Estimates, from a fitted model

Thanks — so CaAlGeH (space group P3m1) has an ML-estimated lattice constant of 3.99 Å, right?
The ML-estimated lattice constant of PrZnSi [P-62m] is generally given as 3.710 ångströms.
Importantly, the ML-estimated lattice constant of P-62m Cu2Si is 0.6007 nm.
F-43m TiIrP is described by an ML-estimated lattice constant a of 0.489 nm.